Surrogate-model predictions

w-aluminum nitride, complex formed by zinc on the aluminum site and a cobalt interstitial defect | ML-predicted HSE06 (remark: shallow levels aren't counted) | (+1/0) donor level above the valence band 2.31 eV
hafnium oxide [Pca2<sub>1</sub>], complex formed by scandium on the hafnium site and a fluorine interstitial defect | surrogate HSE06 (remark: shallow levels aren't counted) | acceptor ionization energy (0/−1) 1.45 eV
alpha-quartz silica [P3<sub>2</sub>21], complex formed by barium on the silicon site and a potassium interstitial defect | ML-predicted HSE06 (remark: shallow levels aren't counted) | acceptor ionization energy (0/−1) 2.5 eV
BN [F-43m], Ga on B's site next to Zr on B's site | surrogate HSE06 (remark: shallow levels aren't counted) | (+1/0) donor level above the valence band 4.35 eV
monoclinic ZrO2 [P21/c], Ta on Zr's site next to interstitial vanadium (V, which isn't a vacancy) | ML-HSE06 (remark: shallow levels aren't counted) | acceptor ionization energy (0/−1) 4.78 eV
wurtzite gallium nitride [P6<sub>3</sub>mc], complex formed by indium on the gallium site and molybdenum on the gallium site | ML-predicted HSE06 (remark: shallow levels aren't counted) | (+3/+2) triple donor level above the valence band 0.79 eV